B2 Mg1 (space group #191); ML-r2SCAN; intrinsic resistivity at 300 K 7 μΩ·cm
Mo1 Si2 (space group #139), Mo_Si–Si_Mo double antisite, charge: 0; ML-r2SCAN; swap energy ΔE_swap for two nearby atoms 6.1 eV
SnGe2O4 (space group P42/mbc), O migration by the vacancy mechanism, charge: -2, path: the easiest; ML-r2SCAN+rVV10 on a learned potential's paths; activation energy for migration 0.7 eV
Ir7 K21 Mo1 O26 Zr1 (space group #176); ML-r2SCAN; static relative permittivity 9
Cr3 Ga1 Ni6 (space group #129), Ni_Cr–Cr_Ni double antisite, charge: 0; ML-r2SCAN; swap energy ΔE_swap for two nearby atoms 0.0 eV
Ba1 Bi2 O6 (space group #162); ML-PBEsol; B0 76 GPa
junction between AlGaAs (Al fraction 0.125) and InAlP (In fraction 0.5), (110) orientation, at the in-plane lattice constant of Al0.9375Ga0.0625P; ML-HSE06 with spin–orbit coupling (remark: this method failed a lab check); CBO (In0.5Al0.5P − Al0.125Ga0.875As) -0.3 eV
O3 Sn1 Ti1 (space group #167), neutral missing O atom, oxygen-rich environment; ML-r2SCAN+U; E_form 4.9 eV
monolayer α-In2Se3 (tetrahedral In down) on Y(10-10); ML-r2SCAN+rVV10 with HSE06 band edges (remark: this method failed a lab check); φBn 0.4 eV
MnWO3F2 (space group Cmcm); ML-r2SCAN+U; electron effective mass m* 2.4 m_0
crystalline Zr3NbC4 on amorphous Al2O3; ML-r2SCAN (remark: a learned potential made the glass; this method failed a lab check); effective work function of the metal on the dielectric 4.1 eV
crystalline AlTi on top of a-HfO2, with 2 interfacial O atoms per nm²; ML-r2SCAN (remark: a learned potential made the glass; this method failed a lab check); effective work function of the metal on the dielectric 3.7 eV
junction between AgTa0.75Nb0.25O3 and SrTiO3, (001) orientation, at the in-plane lattice constant of LaScO3; an ML model of a dielectric-dependent hybrid with spin–orbit coupling (remark: this method failed a lab check); VBO (AgTa0.75Nb0.25O3 − SrTiO3) 0.3 eV
non-crystalline GeTeSe (atomic ratio Ge:Te:Se = 50:34:16); ML-r2SCAN+D3 (remark: a learned potential made the glass); predicted gap without tail states 1.1 eV
amorphous Sn46Ga20S34; ML-r2SCAN (remark: a learned potential made the glass); static dielectric constant ε0 24
PdCoO2 (01-12) [R-3m]/InGaSb2 (100) [P-4m2] [zincblende (110)]; ML-r2SCAN+rVV10 with HSE06 band edges (remark: this method failed a lab check); φBn -0.1 eV